Approximate values from a learned model for possibly hypothetical materials:

Compound & Space group & Functional & Estimated VBM–CBM gap [eV] \\
\hline
cesium potassium bromide Cs$_2$KBr$_3$ & C2/m & ML-HSE & 5.57 \\